ML estimates for known or invented materials:

We ran ML-r2SCAN+U+rVV10 on Rb3Ba2UO6 in R-3m and found that its magnetisation is 0.050 T.
When Li3U2CeS6 in I4mm is calculated with ML-r2SCAN, the magnetisation is 0.283 T.
When KCrPoO6 in P312 is calculated with ML-r2SCAN+U, the magnetisation is 0.029 T.
When Ni4As2O9 in P-3c1 is calculated with ML-r2SCAN, the magnetisation is 0.002 T.
We ran ML-r2SCAN on Gd6Am4Pt2S20O3 in Fm-3m and found that its magnetisation is 0.722 T.
When La2CuRuO6 in C2/m is calculated with ML-r2SCAN, the magnetisation is 0.094 T.
When Fe2CSi in P2_1 is calculated with ML-r2SCAN, the magnetisation is 0.027 T.
We ran ML-r2SCAN on Ba2V18Ag3Hg4Sb6 in P2_1/m and found that its magnetisation is 0.002 T.
We ran ML-r2SCAN on Cs2CuCl5 in I4mm and found that its magnetisation is 0.022 T.
We ran ML-r2SCAN on Sc7Ni2Pd16Au2Se7 in Imm2 and found that its magnetisation is 0.016 T.
When Hf6MoSb2 in P-62m is calculated with ML-r2SCAN+rVV10, the magnetisation is 0.034 T.
We ran ML-r2SCANh on Mg3Nb2V3CrO15 in C2/c and found that its magnetisation is 0.183 T.